Approximate values: calculated results with some random noise added.

In the approximate dielectric-dependent hybrid + SOC description of the β-AlGaO3/β-(AlxIn1−x)2O3 (x = 0.75) heterojunction on a (010) β-Al1.5In0.5O3 substrate, the conduction band offset (β-Al1.5In0.5O3 relative to β-AlGaO3) is -0.43 eV.
Note on GaP/AlP0.875Sb0.125 on GaP(001): conduction band offset (AlP0.875Sb0.125 relative to GaP) with approximate HSE06 + SOC is -0.57 eV.
Result for the SrxPb1−xSnO3 (x = 0.5)/Sr0.5Pb0.5Zr0.75Ti0.25O3 heterojunction on a (001) KTaO3 substrate (remark: this method failed a lab check: barrier for electrons), approximate dielectric-dependent hybrid + SOC level, conduction band offset (Sr0.5Pb0.5Zr0.75Ti0.25O3 relative to Sr0.5Pb0.5SnO3): about 0.43 eV.
Using approximate HSE06 + SOC, we find that the conduction band offset (GaAs0.6875Sb0.3125 relative to In0.5625Ga0.4375As) for the InxGa1−xAs (x = 0.5625)/GaAs1−xSbx (x = 0.3125) heterojunction on a (001) InP substrate is 0.4 eV.
Property: conduction band offset (BaZr0.5Sn0.5O3 relative to La0.5Bi0.5LuO3); system: the LaxBi1−xLuO3 (x = 0.5)/BaZrxSn1−xO3 (x = 0.5) heterojunction on a (001) LaLuO3 substrate (remark: this method failed a lab check: barrier for electrons); approximate dielectric-dependent hybrid + SOC value: 1.22 eV.
The short answer is that the approximate HSE06 + SOC conduction band offset (CdSe0.6875Te0.3125 relative to Cd0.875Mg0.125Se) for the CdxMg1−xSe (x = 0.875)/CdSe1−xTex (x = 0.3125) heterojunction on a (110) CdSe0.6875Te0.3125 substrate is about -0.19 eV.
